Estimates for ideal, clean interfaces

With ML-r2SCAN+rVV10, we obtain for hexagonal molybdenum diselenide (0001) covered by NaCl-type sodium hydride (100) a work of separation (WoS) of 0.29 J/m2. Calculations on orthorhombic scandium digermanide (001) covered by hexagonal magnesium(10-11) with ML-r2SCAN+rVV10 yield a work of separation (WoS) of 1.93 J/m2. Calculations on orthorhombic barium titanate (100) covered by tetragonal V8N(110) with ML-r2SCAN+rVV10 (remark: this method failed a lab check: work of separation) yield a work of separation (WoS) of 2.95 J/m2. Calculations on cubic zirconia(110) covered by cubic AuZn(110) with ML-r2SCAN+rVV10 (remark: this method failed a lab check: work of separation) yield a work of separation (WoS) of 1.27 J/m2. With ML-r2SCAN+rVV10, we obtain for rhombohedral silver indium oxide (01-12) covered by tetragonal FeNi(101) (remark: this method failed a lab check: work of separation) a work of separation (WoS) of 2.05 J/m2. With ML-r2SCAN+rVV10, we obtain for trigonal cadmium metaarsenate (10-10) covered by rhombohedral PdCoO2(01-15) (remark: this method failed a lab check: work of separation) a work of separation (WoS) of 1.76 J/m2. With ML-r2SCAN+rVV10, we obtain for P-62m TaN(10-11) on P6/mmm BaAg5(10-10) a work of separation (WoS) of 1.67 J/m2. Calculations on orthorhombic Sr3Sn2O7(100) covered by fcc palladium(100) with ML-r2SCAN+rVV10 (remark: this method failed a lab check: work of separation) yield a work of separation (WoS) of 1.13 J/m2. With ML-r2SCAN+rVV10, we obtain for Fm-3m ScS(100) on P63/mmc Ti(0001) a work of separation (WoS) of 2.34 J/m2. With ML-r2SCAN+rVV10, we obtain for orthorhombic iridium monosilicide (010) covered by cubic iron(100) a work of separation (WoS) of 3.82 J/m2. Calculations on tetragonal MnPd(001) covered by fcc gold(111) with ML-r2SCAN+rVV10 yield a work of separation (WoS) of 3.19 J/m2. With ML-r2SCAN+rVV10, we obtain for hexagonal aluminum nitride (10-10) covered by wurtz-stannite Cu2CdSiS4(010) a work of separation (WoS) of 0.79 J/m2. Calculations on Fd-3m La2Hf2O7(110) on Pnma NaMgF3(001) with ML-r2SCAN+rVV10 yield a work of separation (WoS) of 0.83 J/m2. Calculations on tetragonal copper gallium diselenide (110) covered by half-Heusler HoAuSn(110) with ML-r2SCAN+rVV10 yield a work of separation (WoS) of 1.31 J/m2. Calculations on P3121 Te(10-10) on I4/mcm KN3(100) with ML-r2SCAN+rVV10 yield a work of separation (WoS) of 0.21 J/m2. Calculations on bcc molybdenum(100) covered by orthorhombic Zr3AlN(010) with ML-r2SCAN+rVV10 yield a work of separation (WoS) of 4.58 J/m2. Calculations on Cmcm Pd3S(110) on Pm-3m LaSn3(100) with ML-r2SCAN+rVV10 yield a work of separation (WoS) of 2.84 J/m2. With ML-r2SCAN+rVV10, we obtain for Nb(110) on LiGaO2(100) (β-NaFeO2 structure) (remark: this method failed a lab check: a work of adhesion's change between two substrates) an interfacial cleavage energy of 2.43 J/m2. With ML-r2SCAN+rVV10, we obtain for tetragonal zirconia(100) covered by cubic lanthanum aluminate (110) a work of separation (WoS) of 2.03 J/m2. Calculations on R-3m RbHoO2(0001) on P63/mmc MoSe2(0001) with ML-r2SCAN+rVV10 yield a work of separation (WoS) of 0.34 J/m2. With ML-r2SCAN+rVV10, we obtain for cubic carbon(110) covered by cubic scandium antimonide (100) (remark: this method failed a lab check: work of separation) a work of separation (WoS) of 2.06 J/m2. With ML-r2SCAN+rVV10, we obtain for AlB2-type yttrium disilicide (11-20) covered by fcc cobalt(110) a work of separation (WoS) of 3.46 J/m2. Calculations on orthorhombic lanthanum yttrium oxide (110) covered by rhombohedral bismuth(0001) with ML-r2SCAN+rVV10 (remark: this method failed a lab check: work of separation) yield a work of separation (WoS) of 0.41 J/m2. Calculations on I4/mcm Hf2Ge(112) on Pm-3m Sc3InN(111) with ML-r2SCAN+rVV10 yield a work of separation (WoS) of 3.06 J/m2. Calculations on L12 VRh3(111) covered by hexagonal Ta3AlC2(0001) with ML-r2SCAN+rVV10 yield a work of separation (WoS) of 5.66 J/m2. Calculations on R3m Sb2TeSe2(0001) on R-3m GaGeTe(0001) with ML-r2SCAN+rVV10 yield a work of separation (WoS) of 0.28 J/m2. With ML-r2SCAN+rVV10, we obtain for cubic zinc sulfide (111)A covered by A15 Nb3Te(111) (remark: this method failed a lab check: work of separation) a work of separation (WoS) of 2.26 J/m2. With ML-r2SCAN+rVV10, we obtain for orthorhombic calcium chloride (100) covered by cubic Ni3Ge(111) (remark: this method failed a lab check: work of separation) a work of separation (WoS) of 0.49 J/m2. Calculations on F-43m CuI(110) on Pnma SrY2O4(001) with ML-r2SCAN+rVV10 yield a work of separation (WoS) of 0.57 J/m2. Calculations on tetragonal Cu2HgGeS4(110) covered by trigonal magnesium iodide (01-11) with ML-r2SCAN+rVV10 yield a work of separation (WoS) of 0.29 J/m2. With ML-r2SCAN+rVV10, we obtain for orthorhombic Ti9Se2(010) covered by α-Al(111) a work of separation (WoS) of 2.04 J/m2. Calculations on cubic sodium bromide (100) covered by α-Cr2O3(0001) with ML-r2SCAN+rVV10 yield a work of separation (WoS) of 0.8 J/m2.